PtPbF2 (space group #10) was studied in ML-r2SCAN+rVV10, where its magnetization M equals 0.000 μ_B/atom. Within ML-r2SCAN+D4, AlFeNiHO4 (space group #31) is found to have a magnetization M of 0.000 μ_B/atom. Within ML-r2SCAN+rVV10, C11H10N2O2 (space group #9) is found to have a magnetization M of 0.000 μ_B/atom. Within ML-r2SCAN, Zr6SiAg3Pt3 (space group P4/mbm) is found to have a magnetization M of 0.001 μ_B/atom. Within ML-r2SCAN+rVV10, BaPdZrSe3 (space group #11) is found to have a magnetization M of 0.000 μ_B/atom. Within ML-r2SCAN, MgGa3SnP5 (space group C2221) is found to have a magnetization M of 0.000 μ_B/atom. Within ML-r2SCAN+rVV10, Al2MoO6 (space group #136) is found to have a magnetization M of 0.000 μ_B/atom. BaCo4Ag2Ge4 (space group #121) was studied in ML-r2SCAN, where its magnetization M equals 0.001 μ_B/atom. EuMo2F11 (space group #187) was studied in ML-r2SCAN, where its magnetization M equals 0.576 μ_B/atom. Within ML-r2SCAN, MgSc2O4 (space group #13) is found to have a magnetization M of 0.000 μ_B/atom. Within ML-r2SCAN, Li12Y2Mn14AlB (space group #71) is found to have a magnetization M of 0.001 μ_B/atom. Within ML-r2SCAN+U, Li3GaRh2O6 (space group #12) is found to have a magnetization M of 0.000 μ_B/atom.